Rough figures, taken from calculations and perturbed at random

crystal	space group	system	method	migration barrier (along [0 0 1]) [eV]
Si3N4	P63/m	interstitially diffusing Al in the +3 charge state, β-phase	approximate HSE06	0.1